Learned estimates of DFT results for materials that may not exist (not first-principles results):

| Formula | Symmetry | System | Method | Migration barrier [eV] |
|---|---|---|---|---|
| Sr₂TiSiO₆ | P2₁2₁2₁ | O vacancy diffusion, ion charge: -2, path: the easiest | ML-r2SCAN on a learned potential's paths | 0.5 |